Estimated by a model fitted to DFT

1. alpha-aluminum(III) oxide, Li-for-Al substitution complexed with a Te-for-O substitution: ML-estimated DFT-HSE06 (remark: shallow levels aren't counted) transition level below conduction band (0/-1) 5.29 eV
2. alpha-quartz GeO2 [P3121], interstitial Li next to interstitial vanadium (V, which isn't a vacancy): ML-predicted DFT-HSE06 binding energy (positive if they attract) (Li_i(+1) + vanadium_i(+1) → Li_i–vanadium_i(+2)) -0.42 eV